Rough figures, taken from calculations and perturbed at random

hafnium(IV) oxide (Pca2<sub>1</sub>, no. 29), substitutional Sc on the Hf site complexed with substitutional La on the Hf site (Sc<sub>Hf</sub>–La<sub>Hf</sub>) by approximate HSE06 -> pair binding energy (E<sub>F</sub> at the CBM, positive means attraction) -0.28 eV
theta-aluminum(III) oxide, H interstitial defect complexed with substitutional Mg on the Al site (H<sub>i</sub>–Mg<sub>Al</sub>) by approximate HSE06 -> (0/-2) level relative to the valence band maximum 4.58 eV